NbAlO4 in Pnna, no. 52 by ML-r²SCAN shifted to the HSE06 gap => long-wavelength Δn 0.095
Na2TaAl4PN8 in R3m, no. 160 by ML-r²SCAN+rVV10 shifted to the HSE06 gap => long-wavelength Δn 0.126
SrNa2PdF6 in C2/m by ML-r²SCAN shifted to the HSE06 gap => long-wavelength Δn 0.049
K2Pa(PO4)2 in P-3, no. 147 by ML-r²SCAN+U shifted to the HSE06 gap => long-wavelength Δn 0.0081
CaSrSnAs2 in Cmc21, no. 36 by ML-r²SCAN+rVV10 shifted to the HSE06 gap => long-wavelength Δn 0.250
MoH22C21SO4 in P-1, no. 2 by ML-r²SCAN+rVV10 shifted to the HSE06 gap => long-wavelength Δn 0.28
Cs2BaZn2Se4 in C2/m by ML-r²SCAN+rVV10 shifted to the HSE06 gap => long-wavelength Δn 0.067
TlIn2AcBr6 in R3, no. 146 by ML-r²SCAN+rVV10 shifted to the HSE06 gap => long-wavelength Δn 0.034
KNaCeF6 in P-31c by ML-r²SCAN shifted to the HSE06 gap => long-wavelength Δn 0.028
Ag2MnGeTe2S2 in Fmm2, no. 42 by ML-r²SCAN shifted to the HSE06 gap => long-wavelength Δn 0.205
C20H26ZnS4O8 in P-1, no. 2 by ML-r²SCAN+rVV10 shifted to the HSE06 gap => long-wavelength Δn 0.29
Ag2H3C6O4SCl in P21/c, no. 14 by ML-r²SCAN+rVV10 shifted to the HSE06 gap => long-wavelength Δn 0.27
C9H10N3O9Sm in P-1, no. 2 by ML-r²SCAN+rVV10 shifted to the HSE06 gap => long-wavelength Δn 0.32
Si6O7Cl10 in P3121, no. 152 by ML-r²SCAN+rVV10 shifted to the HSE06 gap => long-wavelength Δn 0.0129
Ba4NiRe2O12 in R-3m, no. 166 by ML-r²SCAN+U shifted to the HSE06 gap => long-wavelength Δn 0.0264
Zn3TeSe2 in Fdd2, no. 43 by ML-r²SCAN+rVV10 shifted to the HSE06 gap => long-wavelength Δn 0.0044